Estimates for ideal, clean interfaces

Compound & Theory & Remark & Work of separation [J/m²] \\
\hline
body-centered tetragonal In (101) on a fcc Au (100) substrate & ML-estimated r2SCAN+rVV10 & - & 2.1 \\
cubic RuAl (100) on a monoclinic Ga$_2$O$_3$ (100) substrate & ML-estimated r2SCAN+rVV10 & this method failed a lab check: work of separation & 2.5 \\
P63/mmc LiO(10-10) on Pnma PbCl2(001) & ML-estimated r2SCAN+rVV10 & - & 0.4 \\
tetragonal ZrO$_2$ (100) on an orthorhombic Zn$_2$SnO$_4$ (001) [spinel (100)] substrate & ML-estimated r2SCAN+rVV10 & - & 1.8 \\
Pmn21 Cu2MgSiSe4(010) on C2/c MgGeO3(11-1) & ML-estimated r2SCAN+rVV10 & - & 0.7 \\
cubic RhSi (111) on a trigonal MgBr$_2$ (0001) substrate & ML-estimated r2SCAN+rVV10 & this method failed a lab check: work of separation & 0.6 \\
hexagonal Hf$_2$S (0001) on a rhombohedral Bi$_2$Te$_2$S (0001) substrate & ML-estimated r2SCAN+rVV10 & this method failed a lab check: work of separation & 1.8 \\
C15 MgCu$_2$ (111) on a cubic Ir (100) substrate & ML-estimated r2SCAN+rVV10 & - & 4.8 \\
Pm-3m BaZrO3(100) on Fm-3m K2PtCl6(100) & ML-estimated r2SCAN+rVV10 & - & 0.4 \\
TiO$_2$ (110) (P4$_2$/mnm) on a cubic NaBr (110) substrate & ML-estimated r2SCAN+rVV10 & - & 0.3 \\
cubic Yb (110) on a cubic ZrRu (110) substrate & ML-estimated r2SCAN+rVV10 & - & 2.2 \\
In (101) in contact with B-type pentoxide-structured Ta$_2$O$_5$ (110) & ML-estimated r2SCAN+rVV10 & this method failed a lab check: a work of adhesion's change between two substrates & 0.8 \\
L21 Co$_2$FeAl (111) on an orthorhombic Pb$_3$O$_4$ (110) substrate & ML-estimated r2SCAN+rVV10 & this method failed a lab check: work of separation & 2.2 \\
marcasite-type CuSe$_2$ (010) on a chalcopyrite CuInTe$_2$ (110) substrate & ML-estimated r2SCAN+rVV10 & this method failed a lab check: work of separation & 0.3 \\
Y(0001) on KCl(001) (rock salt structure) & ML-estimated r2SCAN+rVV10 & this method failed a lab check: a work of adhesion's change between two substrates & 0.5 \\
fcc Au (100) on a L12 HfIr$_3$ (100) substrate & ML-estimated r2SCAN+rVV10 & - & 4.1 \\